Machine-learning estimates, not calculations

According to surrogate HSE06, an yttrium–aluminum defect pair (Y_Ga–Al_Ga) in zinc-blende gallium arsenide (F-43m) has a pair binding energy (> 0 is attractive) for Fermi energy at mid-gap of 0.01 eV.
At the ML-estimated HSE06 level, Hf on Si's site next to K on Si's site in beta-Si3N4 (P63/m) (remark: shallow levels aren't counted) shows a (-2/-3) CTL below the CBM of 2.99 eV.
According to surrogate HSE06, a sodium–iron defect pair (Na_i–Fe_i) in c-indium(III) oxide (remark: shallow levels aren't counted) has a (+2/+1) CTL below the CBM of 0.4 eV.
At the ML-predicted HSE06 level, F on O's site next to Se on O's site in MgO (Fm-3m) shows a pair binding energy (> 0 is attractive) for Fermi energy at the valence band edge of -0.73 eV.
According to ML-predicted HSE06, a vacancy–molybdenum defect pair (V_N–Mo_B) in zinc-blende boron nitride has a pair binding energy (> 0 is attractive) for Mo_B^× + V_N^• -> (Mo_B-V_N)^• of 3.79 eV.
At the surrogate HSE06 level, a vacancy–lanthanum defect pair (V_Hf–La_Hf) in ordered Hf0.5Zr0.5O2 (Pc) (an ordered alloy) shows a pair binding energy (> 0 is attractive) for La_Hf′ + V_Hf′ -> (La_Hf-V_Hf)′′ of 0.53 eV.
According to surrogate HSE06, a silicon–germanium defect pair (Si_Zr–Ge_Zr) in monoclinic zirconium dioxide has a pair binding energy (> 0 is attractive) for Ge_Zr^× + Si_Zr^× -> (Ge_Zr-Si_Zr)^× of 0.61 eV.
At the ML-predicted HSE06 level, a tellurium–fluorine defect pair (Te_Si–F_C) in 4H-silicon carbide shows a pair binding energy (> 0 is attractive) for F_C^× + Te_Si^× -> (F_C-Te_Si)^× of 2.81 eV.
At the ML-HSE06 level, a chromium–carbon defect pair (Cr_i–C_Si) in zircon (ZrSiO4) (remark: shallow levels aren't counted) shows an acceptor ionization energy (0/-1) of 5.35 eV.
According to estimated HSE06, Na on Be's site next to interstitial F in wurtzite BeO (P63mc) has a pair binding energy (> 0 is attractive) for Fermi energy at the valence band edge of 0.84 eV.
According to surrogate HSE06, a magnesium–indium defect pair (Mg_Hf–In_Hf) in o-hafnia (Pca21) has a pair binding energy (> 0 is attractive) for In_Hf′ + Mg_Hf^• -> (In_Hf-Mg_Hf)^× of 0.86 eV.
At the estimated HSE06 level, a zinc–lanthanum defect pair (Zn_Si–La_Si) in disilicon dinitride oxide (Cmc21) shows a pair binding energy (> 0 is attractive) for Fermi energy at mid-gap of -1.13 eV.
At the surrogate HSE06 level, F on O's site next to S on O's site in α-quartz SiO2 (P3221) shows a pair binding energy (> 0 is attractive) for F_O^• + S_O^× -> (F_O-S_O)^• of 0.59 eV.
At the estimated HSE06 level, a vacancy–barium defect pair (V_Y–Ba_Y) in C-type yttria shows a pair binding energy (> 0 is attractive) for neutral pair from neutral constituents of 1.49 eV.
At the ML-predicted HSE06 level, a titanium–arsenic defect pair (Ti_Si–As_Si) in silicon-I shows a pair binding energy (> 0 is attractive) for As_Si^• + Ti_Si^× -> (As_Si-Ti_Si)^• of 0.27 eV.
At the ML-predicted HSE06 level, a zirconium–magnesium defect pair (Zr_Al–Mg_Al) in theta-aluminum oxide shows a pair binding energy (> 0 is attractive) for Mg_Al′ + Zr_Al′ -> (Mg_Al-Zr_Al)′′ of -0.28 eV.
At the estimated HSE06 level, a vacancy–manganese defect pair (V_Zn–Mn_Ga) in IGZO (P2/m) (an ordered alloy) shows a pair binding energy (> 0 is attractive) for Mn_Ga^• + V_Zn^• -> (Mn_Ga-V_Zn)^•• of 0.03 eV.
According to surrogate HSE06, a nickel–tellurium defect pair (Ni_i–Te_Ge) in diamond-cubic germanium (Fd-3m) (remark: shallow levels aren't counted) has a (+2/+1) CTL above the VBM of 0.68 eV.
According to estimated HSE06, the complex formed by an interstitial vanadium atom and lutetium on the gallium site in monoclinic gallium(III) oxide (remark: shallow levels aren't counted) has a (+3/+2) CTL above the VBM of 1.87 eV.
At the surrogate HSE06 level, a cobalt–gallium defect pair (Co_i–Ga_O) in tetragonal rutile tin dioxide (remark: shallow levels aren't counted) shows a (+7/+5) CTL above the VBM of 0.59 eV.
According to ML-predicted r2SCAN, Cr migration by the interstitial mechanism in CaF2 (Fm-3m) (fluorite-type, charge +3) has a migration barrier of 2.58 eV.
At the ML-estimated HSE06 level, a vacancy–scandium defect pair (V_P–Sc_In) in zinc-blende indium phosphide shows a pair binding energy (> 0 is attractive) for Fermi energy at the conduction band edge of 0.1 eV.
At the estimated HSE06 level, an oxygen–niobium defect pair (O_i–Nb_La) in A-type lanthana (remark: shallow levels aren't counted) shows a (+2/0) CTL above the VBM of 1.77 eV.
According to ML-HSE06, the selenium–vacancy pair moving on the tellurium sublattice in zinc-blende ZnTe (charge state 0) has a migration barrier of 2.08 eV.